compound, symmetry, system, method, remark, result
Na2CaO2, I-42d, -, ML-HSEsol, -, estimated band gap 3.89 eV
PtRh6Fe2, "C2/m, monoclinic", -, ML-r²SCAN, -, unscreened plasma frequency 3.50 eV
VTiTa2N3, "C2/m, monoclinic", (31-1)-oriented surface, ML-RPBE, -, RPBE adsorption energy of CO -1.63 eV
Zn4CdTe4Se, "Imm2, orthorhombic", Ti_{Zn} defect, ML-r²SCAN+rVV10 with HSE06 band edges, further charges may be stable, trap level Et − Ev (+/0) 0.95 eV
bilayer Ta2RbF12, -, -, ML-r²SCAN+rVV10, this method failed a lab check, W_sep 0.267 J/m2
Ga3LiAs2Se2, "P-3, trigonal", -, ML-r²SCAN+rVV10, -, shear modulus G 28.0 GPa
Be2SiS4, Pmn21, -, ML-HSE, -, estimated band gap 3.83 eV
amorphous Co71Fe9Si20 alloy (at.%), -, -, ML-r²SCAN, a learned potential made the glass, mass density 7.89 g/cm3